Formula  Symmetry  Method  Predicted electronic band gap [eV]
tetragonal Mn12Pt17Au4  I4/m  ML-r²SCAN+rVV10  0.0